# Output of a DFT surrogate for possibly hypothetical materials (not first-principles results)

Calculations on NbCoNiRh in Pmmm with ML-r²SCAN yield a longitudinal wave speed cL of 6.3 km s⁻¹.
With ML-r²SCAN, we obtain for NaLaEuF6 in P3 a longitudinal wave speed cL of 4.7 km s⁻¹.
Calculations on Y5Ni4Ca in P4/mmm with ML-r²SCAN yield a longitudinal wave speed cL of 4.3 km s⁻¹.
Calculations on Ga3Si3Ni2P2O16 in C2/m with ML-r2SCAN+U yield a longitudinal wave speed cL of 6.6 km s⁻¹.
Calculations on Ba2TiS8O28 in P21/c with ML-r²SCAN yield a longitudinal wave speed cL of 3.7 km s⁻¹.
With ML-r²SCAN, we obtain for Sr4PtAg2Zn in R-3m a longitudinal wave speed cL of 3.0 km s⁻¹.
Calculations on Fe2Cu3MoRu6 in Pmm2 with ML-r²SCAN yield a longitudinal wave speed cL of 5.9 km s⁻¹.
With ML-r²SCAN, we obtain for HgTe4As2Ir2Au3 in P3m1 a longitudinal wave speed cL of 3.2 km s⁻¹.
With ML-r²SCAN, we obtain for Sc3Ru4Sn in R-3m a longitudinal wave speed cL of 5.6 km s⁻¹.
With ML-r²SCAN, we obtain for ScGd2Ge in Cmcm a longitudinal wave speed cL of 4.0 km s⁻¹.
Calculations on VTcO4 in I222 with ML-r2SCAN+U yield a longitudinal wave speed cL of 7.8 km s⁻¹.
With ML-r²SCAN, we obtain for Sn3IrAs in P213 a longitudinal wave speed cL of 4.1 km s⁻¹.